Surrogate-model predictions

estimated r²SCAN+rVV10 gives monoclinic TaSe3 (10-2) on a W (110) (Pm-3n) substrate a work of separation of 2.39 J m-2.